Estimated by a model fitted to DFT

[ML-r2SCAN+rVV10] Sc2C (01-11) (P-3m1)/Ru5Si3 (010) (Pbam) interface: ideal work of separation = 3.59 J/m²
[ML-r2SCAN+rVV10] In2O3 (0001) (corundum type)–Pb (001) interface (remark: this method failed a lab check: a work of adhesion's change between two substrates): ideal work of separation = 1.01 J/m²
[ML-r2SCAN+rVV10] Fe (100) (Im-3m)/ScTe (10-13) (P63/mmc) interface: ideal work of separation = 2.88 J/m²
[ML-r2SCAN+rVV10] Ru4Si3 (010) (Pnma)/SiO2 (101) (P41212) interface (remark: this method failed a lab check: work of separation): ideal work of separation = 2.19 J/m²
[ML-r2SCAN+rVV10] pseudobrookite-structured Ta3N5 (110)–Tl (0001) interface (remark: this method failed its lab check): ideal work of separation = 0.83 J/m²
[ML-r2SCAN+rVV10] NiTe2 (0001) (P-3m1)/MgAl2C2 (10-11) (P-3m1) interface (remark: this method failed a lab check: work of separation): ideal work of separation = 0.76 J/m²
[ML-r2SCAN+rVV10] AlInN2 (010) (Pmc21) [wurtzite (10-10)]/NiBr2 (0001) (R-3m) interface: ideal work of separation = 0.4 J/m²
[ML-r2SCAN+rVV10] VRh3 (100) (Pm-3m)/ZnSiAs2 (110) (I-42d) interface (remark: this method failed a lab check: work of separation): ideal work of separation = 3.16 J/m²
[ML-r2SCAN+rVV10] X2 oxyorthosilicate-structured Y2SiO5 (001)–Hf (0001) interface (remark: this method failed a lab check: a work of adhesion's change between two substrates): ideal work of separation = 1.8 J/m²
[ML-r2SCAN+rVV10] Ag2O3 (110) (Fdd2)/KLaS2 (0001) (R-3m) interface: ideal work of separation = 0.84 J/m²
[ML-r2SCAN+rVV10] LaBi (100) (Fm-3m)/Co2FeAl (111) (Fm-3m) interface: ideal work of separation = 2.29 J/m²
[ML-r2SCAN+rVV10] V2AlC (0001) (P63/mmc)/Y5Si3 (0001) (P63/mcm) interface: ideal work of separation = 3.54 J/m²
[ML-r2SCAN+rVV10] YZn (110) (Pm-3m)/GaTe (20-1) (C2/m) interface (remark: this method failed a lab check: work of separation): ideal work of separation = 0.68 J/m²
[ML-r2SCAN+rVV10] IrO2 (110) (P42/mnm)/MgSiN2 (100) (Pna21) interface (remark: this method failed a lab check: work of separation): ideal work of separation = 2.57 J/m²
[ML-r2SCAN+rVV10] ZrMo2 (110) (Fd-3m)/Zn (0001) (P63/mmc) interface: ideal work of separation = 3.32 J/m²
[ML-r2SCAN+rVV10] CuZn(110) on BeAl2O4(101) (olivine structure) (remark: this method failed a lab check: a work of adhesion's change between two substrates): ideal work of separation = 0.88 J/m²
[ML-r2SCAN+rVV10] ScAlN2 (100) (Pmc21) [wurtzite (11-20)]/GeSe (100) (Pnma) interface: ideal work of separation = 1.27 J/m²
[ML-r2SCAN+rVV10] Nb3Au (110) (Pm-3n)/BN (110) (F-43m) interface (remark: this method failed a lab check: work of separation): ideal work of separation = 3.27 J/m²
[ML-r2SCAN+rVV10] Ag (100) (Fm-3m)/B13C2 (01-15) (R-3m) interface: ideal work of separation = 2.17 J/m²
[ML-r2SCAN+rVV10] Pm-3m CuAu3(100) on Pm-3m PbTiO3(100) (remark: this method failed a lab check: work of separation): ideal work of separation = 1.3 J/m²
[ML-r2SCAN+rVV10] HfRu (100) (Pm-3m)/In4Sn3O12 (01-1) (P-1) interface (remark: this method failed a lab check: work of separation): ideal work of separation = 4.31 J/m²
[ML-r2SCAN+rVV10] ZrO2 (100) (Pca21)/TbVO4 (110) (I41/amd) interface: ideal work of separation = 1.44 J/m²
[ML-r2SCAN+rVV10] Pt (110) (Fm-3m)/LaYO3 (110) (Pnma) interface (remark: this method failed a lab check: work of separation): ideal work of separation = 1.81 J/m²
[ML-r2SCAN+rVV10] TaMoN (001) (P4/nmm)/Pb (111) (Fm-3m) interface: ideal work of separation = 1.14 J/m²
[ML-r2SCAN+rVV10] Fm-3m Cu(100) on Pm-3m LaCd(110): ideal work of separation = 2.42 J/m²
[ML-r2SCAN+rVV10] Ag(111) on NbB(111) (CrB structure) (remark: this method has passed no lab check, and failed one on pairs that react): ideal work of separation = 2.46 J/m²
[ML-r2SCAN+rVV10] Fm-3m Pt(100) on R-3 Pd20Te7(01-12): ideal work of separation = 3.12 J/m²
[ML-r2SCAN+rVV10] TiB2 (10-11) (P6/mmm)/AlB2 (10-11) (P6/mmm) interface: ideal work of separation = 4.99 J/m²
[ML-r2SCAN+rVV10] Hf3Si2 (100) (P4/mbm)/Gd3GaO6 (110) (Cmc21) interface (remark: this method failed a lab check: work of separation): ideal work of separation = 2.24 J/m²
[ML-r2SCAN+rVV10] Hf5Te4 (110) (I4/m)/YSi (010) (Cmcm) interface: ideal work of separation = 1.19 J/m²
[ML-r2SCAN+rVV10] PdCu3 (111) (Pm-3m)/AlN (10-10) (P63mc) interface (remark: this method failed a lab check: work of separation): ideal work of separation = 2.17 J/m²
[ML-r2SCAN+rVV10] PbF4 (001) (I4/mmm)/CsPbBr3 (100) (Pm-3m) interface: ideal work of separation = 0.7 J/m²